compound; theory; remark; formation energy [eV/atom]
a-Si0.59Sc0.33Al0.08Ox; ML-r²SCAN; a learned potential made the glass; -3.15
a-Te-Y-Ta-O-N (cation ratio Te:Y:Ta = 53:24:23, N/(N+O) = 0.22); ML-r²SCAN; a learned potential made the glass; -1.99
a-Ge–As–Se (30 at.% Ge, 63 at.% As and 7 at.% Se); ML-r2SCAN+D3; a learned potential made the glass; 0.01
a-Mg–Ge–Se (15 at.% Mg, 52 at.% Ge and 33 at.% Se); ML-r2SCAN+D3; a learned potential made the glass; -0.35
a-Sb–Se (31 at.% Sb and 69 at.% Se); ML-r2SCAN+D3; a learned potential made the glass; -0.10
amorphous Si44La39Y17 oxide; ML-r²SCAN; a learned potential made the glass; -3.43
a-Si0.53Mg0.3Sc0.17Ox; ML-r²SCAN; a learned potential made the glass; -3.05
a-Ga–Si–Se–S (7 at.% Ga, 18 at.% Si, 48 at.% Se and 27 at.% S); ML-r2SCAN+D3; a learned potential made the glass; -0.34